According to ML-r²SCAN + SOC, monoclinic AsBrCa4O2 (space group P2/m) has a r2SCAN gap with the coupling of 1.78 eV.
At the ML-r²SCAN + SOC level, N22H24O8 (space group P-1) shows a r2SCAN gap with the coupling of 2.30 eV.